Output of a DFT surrogate for known or invented materials.

| Crystal | Symmetry | Functional | Bulk modulus B0 [GPa] |
|---|---|---|---|
| Sr9Sc3Cd12SbN6 | R-3m | ML-DFT-r2SCAN | 51.2 |